vanadium ditelluride (VTe$_{2}$) (Pa$\bar{3}$); ML-r2SCAN+rVV10; isotope-pure κ$_{ph}$ at room temperature, averaged over directions (BTE, r2SCAN): 6 W m⁻¹ K⁻¹
YScSe$_{3}$ (Cmcm); ML-r2SCAN+rVV10; isotope-pure κ$_{ph}$ at room temperature, averaged over directions (BTE, r2SCAN): 2.3 W m⁻¹ K⁻¹
Ca$_{6}$AlAgSe$_{7}$ (P1), temp. 300 K; ML-r2SCAN+rVV10; isotopically pure lattice thermal conductivity: 1.4 W m⁻¹ K⁻¹
Rb$_{3}$Y$_{2}$ScO$_{6}$ (C2/m), temperature: 300; ML-r²SCAN; isotope-pure κ$_{ph}$ at room temperature, averaged over directions (BTE, r2SCAN): 5 W m⁻¹ K⁻¹
Cu$_{2}$C$_{4}$N$_{2}$H$_{4}$SI$_{2}$ (P$\bar{1}$), temp. 300 K; ML-r²SCAN; isotopically pure lattice thermal conductivity: 1.1 W m⁻¹ K⁻¹
Na$_{4}$Zr$_{2}$Ag$_{6}$Sn$_{3}$Se$_{15}$ (Fdd2), temperature: 300; ML-r2SCAN+rVV10; isotope-pure κ$_{ph}$ at room temperature, averaged over directions (BTE, r2SCAN): 0.28 W m⁻¹ K⁻¹
K$_{4}$Na$_{7}$AgB$_{4}$S$_{12}$ (P1), temperature: 300; ML-r2SCAN+rVV10; isotope-pure κ$_{ph}$ at room temperature, averaged over directions (BTE, r2SCAN): 0.4 W m⁻¹ K⁻¹
monoclinic Sn₈In₈Li₇RbO₃₂ (Pm); ML-r²SCAN; isotope-pure κ$_{ph}$ at room temperature, averaged over directions (BTE, r2SCAN): 5 W m⁻¹ K⁻¹
PuZn$_{3}$As$_{3}$ (R$\bar{3}$), temperature: 300; ML-r²SCAN; isotope-pure κ$_{ph}$ at room temperature, averaged over directions (BTE, r2SCAN): 2.6 W m⁻¹ K⁻¹
CaMnHf$_{2}$Se$_{6}$ (P312), temp. 300 K; ML-r²SCAN; isotopically pure lattice thermal conductivity: 1.7 W m⁻¹ K⁻¹
LiAgCdSnS4 (I-4), temperature: 300; ML-r²SCAN; isotope-pure κ$_{ph}$ at room temperature, averaged over directions (BTE, r2SCAN): 1.8 W m⁻¹ K⁻¹
Na$_{6}$ZnS$_{4}$ (P6$_{3}$mc); ML-r²SCAN; isotope-pure κ$_{ph}$ at room temperature, averaged over directions (BTE, r2SCAN): 1.5 W m⁻¹ K⁻¹